Machine-learning estimates for possibly hypothetical materials (not first-principles results)

ML-r2SCAN run on Ca2MgZr2Cr (Imma), (110) surface plane finished: surface energy γ = 0.9 J/m2